Properties predicted by machine learning for possibly hypothetical materials (not calculations):

Zn-Cd-In-Sn compound ZnCd2In4Sn in R-3m
functional: ML-DFT (r2SCAN)
opaque-surface solar absorptance α_sol: 12 %